ML-r2SCAN meta-GGA gives Hf3Pd4As4 (space group Pm) a reflectance (550 nm) of 48.5 %.
ML-r2SCAN with spin–orbit coupling predicts that TlCu7S4 (space group P4/n) has a valence spin splitting coefficient α of 0.0000 eV Å.